Surrogate-model predictions

tetragonal MnIr(101)/cubic CdTe(111)A junction / surrogate r2SCAN+rVV10 (remark: this method failed a lab check: work of separation) / work of separation (WoS): 1.42 J/m²
Fm-3m Co2MnSi(111) on Ibam Ba2ZnBi2(110) / surrogate r2SCAN+rVV10 (remark: this method failed a lab check: work of separation) / work of separation (WoS): 1.76 J/m²
hexagonal YGa<sub>2</sub>(0001)/tetragonal InBi(102) junction / surrogate r2SCAN+rVV10 / work of separation (WoS): 1.77 J/m²
rhombohedral PtCoO<sub>2</sub>(01-12)/hexagonal TaGe<sub>2</sub>(10-11) junction / surrogate r2SCAN+rVV10 / work of separation (WoS): 2.21 J/m²
tetragonal TaP(101)/hexagonal TiB<sub>2</sub>(10-12) junction / surrogate r2SCAN+rVV10 / work of separation (WoS): 3.25 J/m²
trigonal Ni<sub>2</sub>In<sub>3</sub>(01-11)/rhombohedral Ba<sub>2</sub>BiSbO<sub>6</sub>(01-12) junction / surrogate r2SCAN+rVV10 (remark: this method failed a lab check: work of separation) / work of separation (WoS): 0.72 J/m²
rhombohedral KTbS<sub>2</sub>(0001)/cubic BeS(111)B junction / surrogate r2SCAN+rVV10 / work of separation (WoS): 0.38 J/m²
cubic Cr(110)/cubic Ca<sub>2</sub>Ta<sub>2</sub>O<sub>7</sub>(110) junction / surrogate r2SCAN+rVV10 (remark: this method failed a lab check: work of separation) / work of separation (WoS): 1.02 J/m²
orthorhombic TaB(010)/rhombohedral BaTiO<sub>3</sub>(11-20) junction / surrogate r2SCAN+rVV10 (remark: this method failed a lab check: work of separation) / work of separation (WoS): 2.68 J/m²
orthorhombic Cr<sub>3</sub>C<sub>2</sub>(001)/orthorhombic PtGe<sub>2</sub>(110) junction / surrogate r2SCAN+rVV10 / work of separation (WoS): 2.85 J/m²
monoclinic NdPO<sub>4</sub>(010)/tetragonal CaO<sub>2</sub>(001) junction / surrogate r2SCAN+rVV10 / work of separation (WoS): 0.52 J/m²
cubic PtAl(111)/tetragonal Nb<sub>4</sub>O<sub>5</sub>(201) junction / surrogate r2SCAN+rVV10 / work of separation (WoS): 2.28 J/m²
rhombohedral CuRhO<sub>2</sub>(10-14)/cubic Ca<sub>3</sub>SnO(110) junction / surrogate r2SCAN+rVV10 / work of separation (WoS): 3.01 J/m²
hexagonal LiPd(10-10)/tetragonal SnO<sub>2</sub>(100) junction / surrogate r2SCAN+rVV10 (remark: this method failed a lab check: work of separation) / work of separation (WoS): 1.8 J/m²
cubic TbHg(111)/tetragonal NbGa<sub>3</sub>(001) junction / surrogate r2SCAN+rVV10 / work of separation (WoS): 2.63 J/m²
orthorhombic Au<sub>2</sub>O<sub>3</sub>(100)/hexagonal WSe<sub>2</sub>(0001) junction / surrogate r2SCAN+rVV10 / work of separation (WoS): 0.48 J/m²